# Predictions of a model fitted to DFT for materials that may not exist

With ML-r²SCAN+rVV10, we obtain for monoclinic BaCa2PbCl8 (space group #10) an effective mass of holes of 2.18 m_e.

Calculations on monoclinic NaSr2IBr4 (space group #12) with ML-r²SCAN+rVV10 yield an effective mass of holes of 2.11 m_e.